| crystal | functional | ρ_mass [g/cm3] |
|---|---|---|
| amorphous Si0.2Te0.18S0.62 | an ML model of a learned potential | 2.6 |
| amorphous As33Ga12Se55 | an ML model of a learned potential | 4.4 |
| amorphous Ti0.54Sc0.29Si0.17O1.855 | an ML model of a learned potential | 3.8 |
| amorphous Ti0.51Si0.36La0.13O1.935 | an ML model of a learned potential | 3.8 |